{"formula": "ordered K1.2Na0.8SrF4", "sg": "R-3c, no. 167", "xc": "ML-r2SCAN meta-GGA", "isotope-pure κph at T = 300 K, averaged over directions (BTE, r2SCAN) [W m⁻¹ K⁻¹]": 1.29}